C14H15BrN2O(10-1) slab (space group P-1), from the bulk band edges | ML-HSE06 | valence band maximum below the vacuum level 5.77 eV
HI3O8 (space group P21/c), (001) surface, from the bulk band edges | ML-HSE06 | valence band maximum below the vacuum level 7.83 eV
CeS2(111) slab (space group Pa-3), from the bulk band edges | ML-HSE06 | valence band maximum below the vacuum level 6.31 eV
Na3SbO4(230) slab (space group Pmn2_1), from the bulk band edges | ML-r2SCAN | valence band maximum below the vacuum level 5.44 eV
CsLiRhF6 (space group P312), (11-24) surface, from the bulk band edges | ML-HSE06 | valence band maximum below the vacuum level 8.32 eV
GaHfF7 (space group Fddd), (001) surface, from the bulk band edges | ML-HSE06 | valence band maximum below the vacuum level 12.06 eV
KPdGaF6 (space group P-31c), (0001) surface, from the bulk band edges | ML-r2SCAN | valence band maximum below the vacuum level 5.57 eV
Sr6YBi(BO3)6(4-3-11) slab (space group R-3), from the bulk band edges | ML-HSE06 | valence band maximum below the vacuum level 6.39 eV
K5NpO6 (space group C2/m), (001) surface, from the bulk band edges | ML-HSE06 | valence band maximum below the vacuum level 3.66 eV
CaV2O6(100) slab (space group C2/m), from the bulk band edges | ML-HSE06 | valence band maximum below the vacuum level 9.75 eV
Ac2Hf3Ge9O28(010) slab (space group P-1), from the bulk band edges | ML-r2SCAN | valence band maximum below the vacuum level 7.66 eV
Ni4Sb2O9(121) slab (space group Pbcn), from the bulk band edges | ML-HSE06 | valence band maximum below the vacuum level 7.74 eV
zinc-blende MnTe(110) slab, from the bulk band edges | ML-r2SCAN | valence band maximum below the vacuum level 5.89 eV
Ca5HgO6(10-1) slab (space group C2/m), from the bulk band edges | ML-HSE06 | valence band maximum below the vacuum level 4.95 eV
Ni12MoW3O24 (space group P4/nmm), (001) surface, from the bulk band edges | ML-r²SCAN+U | valence band maximum below the vacuum level 6.32 eV
Cs2SrH8S2N6(230) slab (space group Pmn2_1), from the bulk band edges | ML-HSE06 | valence band maximum below the vacuum level 4.88 eV
Ba2ZrS4(110) slab (space group I4/mmm), from the bulk band edges | ML-r²SCAN+rVV10 | valence band maximum below the vacuum level 5.85 eV
Co2(AsO4)(OH) (space group Pnnm), (010) slab, from the bulk band edges | ML-r²SCAN+U | valence band maximum below the vacuum level 6.43 eV
Cs6MgS4 (space group P63mc), (10-10) surface, from the bulk band edges | ML-r²SCAN+rVV10 | valence band maximum below the vacuum level 2.48 eV
CsKSn2Sb2(01-11) slab (space group P3m1), from the bulk band edges | ML-r2SCAN | valence band maximum below the vacuum level 3.18 eV
SrTiO3(100) slab (space group Amm2), from the bulk band edges | ML-HSE06 | valence band maximum below the vacuum level 6.02 eV
Na2Sr2AlGa2As5 (space group P21), (10-2) surface, from the bulk band edges | ML-HSE06 | valence band maximum below the vacuum level 3.93 eV
Ba2LaPaO6(111) slab (space group Fm-3m), from the bulk band edges | ML-HSE06 | valence band maximum below the vacuum level 3.71 eV
Na2Ca3PaS6(101) slab (space group C2/m), from the bulk band edges | ML-HSE06 | valence band maximum below the vacuum level 4.03 eV
MgBeTe2(101) slab (space group P-4m2), from the bulk band edges | ML-r2SCAN | valence band maximum below the vacuum level 5.73 eV
double perovskite Ba2DyTaO6(110) slab (space group I4/m), from the bulk band edges | ML-HSE06 (remark: 4f levels left out) | valence band maximum below the vacuum level 5.30 eV
Sc3AlO6(14-50) slab (space group R-3), from the bulk band edges | ML-HSE06 | valence band maximum below the vacuum level 6.95 eV
Ca3Mn2O7(110) slab (space group Cmc2_1), from the bulk band edges | ML-HSE06 | valence band maximum below the vacuum level 6.95 eV
CuZnF4(13-1) slab (space group C2/m), from the bulk band edges | ML-r²SCAN+U | valence band maximum below the vacuum level 8.07 eV
Zn2NiO3 (space group C2/m), (10-1) surface, from the bulk band edges | ML-HSE06 | valence band maximum below the vacuum level 5.86 eV
α-NdB3O6(010) slab, from the bulk band edges | ML-r2SCAN (remark: 4f levels left out) | valence band maximum below the vacuum level 7.41 eV
Mg4HfTi5O16(33-1) slab (space group Cm), from the bulk band edges | ML-HSE06 | valence band maximum below the vacuum level 8.16 eV